Q: What does ML-r2SCAN+rVV10 with HSE06 band edges give for P63/mmc Mg(0001) on R-3m RbTbSe2(0001) (remark: this method failed a lab check; 4f levels left out)?
A: The φ_Bn is 2.62 eV.